{"formula": "orthorhombic K2LiGaSb2 (potassium lithium gallium antimonide)", "sg": "Ibam", "xc": "ML-r²SCAN+rVV10", "ΔH_f (incl. SOC) [eV atom⁻¹]": -0.60}
{"formula": "orthorhombic SrAl3(VO4)3", "sg": "Imma", "xc": "ML-r²SCAN+U and HSE06", "high-frequency polarizability α_∞ [Å³ per formula unit]": 25.1}
{"formula": "trigonal KNaHo2Te4 (potassium sodium holmium telluride)", "sg": "P3_221", "xc": "ML-r²SCAN+rVV10", "largest phonon DOS gap [1/cm]": 2}
{"formula": "triclinic C6H4CuN5", "sg": "P-1", "xc": "ML-r²SCAN+rVV10", "minimum lattice thermal conductivity [W/(m K)]": 1.05}
{"formula": "NdYAg2", "sg": "P4/mmm", "xc": "ML-DFT (r2SCAN)", "RMS Fermi velocity [×10⁵ m/s]": 5.56}
{"formula": "orthorhombic intermetallic Zr2Ag2Zn", "sg": "Immm", "xc": "ML-DFT (r2SCAN)", "universal anisotropy factor A_U": 1.37}
{"formula": "tetragonal barium zinc fluoride", "sg": "I4_1/a", "case": "at 300 kelvin", "xc": "ML-DFT (r2SCAN)", "% of heat-carrying phonon scattering from 4ph processes": 23.6}
{"formula": "orthorhombic Hg6Ge2O7", "sg": "P222", "xc": "ML-DFT (r2SCAN)", "vibrational free energy F_vib at T = 200 K [meV per atom]": 20.7}